ML-r2SCAN predicts that BO(OH) in Pmn21 has a mean κ_lat at room temperature with no phonon–isotope scattering (r2SCAN phonon BTE) of 28.2 W/m·K. ML-DD-r2SCANH with spin-orbit coupling gives Zn2SSe in #160 an estimated energy band gap of 3.09 eV. ML-DD-RSH-CAM predicts that S_Hg in Cd4HgS5 in #160 (remark: further charges may be stable) has a donor level (+1/0) above Ev of 0.92 eV. ML-r2SCAN predicts that Co3Ir in #11 has an intrinsic resistivity at 300 K of 15.5 μΩ·cm. ML-r2SCAN+rVV10 gives BiOBr monolayer in contact with Re(0001) an ideal work of separation (unrelaxed) of 0.57 J/m2. ML-r2SCAN predicts that NiPdAgIn in F-43m has a plasma energy of 6.60 eV. ML-HSE06 gives amorphous Si0.09As0.05Te0.76S0.1 (remark: a learned potential made the glass) an estimated E_gap (excl. tail states) of 1.38 eV. an ML model of a dielectric-dependent hybrid with spin–orbit coupling predicts that the interface of KTaO3 with LaAlO3 (substrate: BaTiO3(001)) (remark: this method failed a lab check) has a band offset VBM(first layer) − VBM(second layer) of -0.20 eV. ML-r2SCAN+rVV10 predicts that Na3LiSe4 in #82 (300 K) has an isotopically pure lattice thermal conductivity of 0.82 W/m·K. ML-r2SCAN predicts that LiTi4Ta3C8 in #166 has an E_form of -0.73 eV/atom. ML-r2SCAN predicts that RbP5 in #26 has a K0 of 20.1 GPa. ML-r2SCAN with HSE06 band edges predicts that the Fe3Si/Si(110) metal-semiconductor junction, with N segregation (remark: this method failed a lab check) has a φBn of 0.45 eV. ML-HSE06 predicts that AlTc2I3Cl6 in #8 has an estimated energy band gap of 1.57 eV. ML-r2SCAN gives Zr2TaPbC2 in #194 an estimated energy band gap of 0.00 eV. ML-HSE06 gives the (001) SnTiO4 surface in #2 (from the bulk band edges) a VBM depth below vacuum of 8.53 eV. ML-r2SCAN predicts that the (210) NiBa2Ga surface in #225 has a vacuum work function of 2.20 eV. ML-HSE06 gives Ge3SiTe6 in R3 an electronic part of the relative permittivity (εel) of 10.0. ML-r2SCAN with hybrid band edges predicts that the a-Lu0.6Hf0.4O1.24N0.31–SiGe3 interface (remark: a learned potential made the glass; this method failed a lab check) has a conduction band offset (CBO, barrier for electrons) of 2.12 eV. ML-r2SCAN+rVV10 gives Ca2Al2AgHgBr8Cl3 in #12 a mh of 3.6 m0. ML-r2SCAN predicts that CoIr2Zn in R3m has a plasma energy of 6.06 eV. ML-r2SCAN predicts that Mg and Gd on each other's sites in GdMg2Ti in #227 (charge: 0) has a defect formation energy E_form of a closely spaced antisite pair of 0.66 eV. ML-r2SCAN with HSE06 band edges gives Au3Zn on AlP(001) (remark: this method failed a lab check) a φBn of 0.95 eV. ML-r2SCAN+rVV10 predicts that monolayer MoSSe (Se side down) on Rh(110) has an ideal work of separation (unrelaxed) of 1.57 J/m2. ML-r2SCAN predicts that the (001) calcium orthogermanate surface in #14 has a VBM depth below vacuum of 5.28 eV.